{"compound": "Sn2ZrO6", "space_group": "P4_2/mnm, #136", "system": "neutral O-site vacancy, O-rich conditions", "method": "ML-r2SCAN+rVV10", "change in total magnetization [μB]": 0.00}
{"compound": "Rh2In2Ga", "space_group": "Immm", "method": "ML-r²SCAN", "VLT (10 nm film) [%]": 42.3}
{"compound": "Am2Hf2O7", "space_group": "Fd-3m", "system": "neutral O vacancy", "method": "ML-r²SCAN", "vacancy-induced Δμ_tot [μB]": 1.854}
{"compound": "Sn3SSe2", "space_group": "P-3m1, #164", "method": "ML-r2SCAN+rVV10", "absorption cross section per unit volume of a small sphere in water from 700 to 1350 nm [μm²/μm³]": 2.20}
{"compound": "La2CuZn2", "space_group": "C2/m", "method": "ML-r²SCAN", "stiffness coefficient c33 [GPa]": 71}
{"compound": "AgHg2PO4", "space_group": "Pbam", "method": "ML-HSE06", "estimated minimum direct band gap with spin-orbit coupling [eV]": 2.64}
{"compound": "Ti2TaPtC2Bi", "space_group": "Cm", "method": "ML-r²SCAN", "Young modulus [GPa]": 179}
{"compound": "Ti6In7PdPt5", "space_group": "P21/m", "method": "ML-r²SCAN", "Re(ε) at 633 nm": -0.2}
{"compound": "Au3Y6Se12O", "space_group": "P4_2, #77", "method": "ML-r²SCAN", "V/N [Å3/atom]": 23.3}
{"compound": "AgLa2FrSeS3", "space_group": "Cmcm, #63", "method": "ML-r2SCAN with spin–orbit coupling", "conduction band spin-splitting energy [meV]": 0.0}
{"compound": "Na6Co3Ge3Mo2O18", "space_group": "Pmn2_1, #31", "method": "ML-r2SCAN shifted to the HSE06 gap", "estimated absorption onset energy minus bandgap [eV]": 0.294}
{"compound": "Li7Sr7N13O2", "space_group": "P2_1, #4", "method": "ML-r2SCAN+rVV10 shifted to the HSE06 gap", "refractive index at a wavelength of 589 nm": 2.41}
{"compound": "Sc4Ga2Sn", "space_group": "P-3m1", "method": "ML-r²SCAN", "figure of merit ρλ along the optimal transport axis [×10⁻¹⁶ Ω m²]": 25.0}
{"compound": "Zr2Ni9Eu", "space_group": "P4/mbm, #127", "method": "ML-r²SCAN", "V/N [Å3/atom]": 13.4}
{"compound": "In12Mg36N11", "space_group": "P4/mmm, #123", "method": "ML-r²SCAN", "atomisation energy per atom [eV/atom]": 2.88}
{"compound": "Ca2ScTaO6", "space_group": "R3", "method": "ML-r²SCAN", "average LO phonon energy [meV]": 79.9}
{"compound": "GaSi2AsTe6", "space_group": "R3, #146", "method": "ML-r2SCAN+rVV10 shifted to the HSE06 gap", "ordinary refractive index at 589 nm": 4.89}
{"compound": "Ga2Al3MnSc3", "space_group": "P-62m, #189", "system": "neutral Al-site vacancy, Al-rich conditions", "method": "ML-r²SCAN", "change in total magnetization [μB]": 0.02}
{"compound": "MnPd6Zn", "space_group": "Fm-3m", "method": "ML-r²SCAN", "absolute value of the spin polarization at EF [%]": 1.2}
{"compound": "Zr2CaS4", "space_group": "Cm, #8", "method": "ML-r²SCAN", "vibrational Helmholtz free energy at 1000 K [meV atom⁻¹]": -336}
{"compound": "Hf3CoCu2Al3", "space_group": "P-62m", "method": "ML-r²SCAN", "lowest plasmon energy ħω_pl [eV]": 16.7}
{"compound": "Pnma Pd3B(010) on P21/c ZrO2(110), fit 2", "method": "ML-r2SCAN+rVV10 with HSE06 band edges", "remark": "this method failed a lab check", "barrier height ΦBp [eV]": 3.22}
{"compound": "RhNa3F6", "space_group": "P2_1/c, #14", "method": "ML-r²SCAN", "splitting of the top two valence bands [eV]": 0.001}
{"compound": "Mn2Zn2Co", "space_group": "I4/mmm", "method": "ML-r²SCAN", "saturation magnetisation μ_0M_s [T]": 0.523}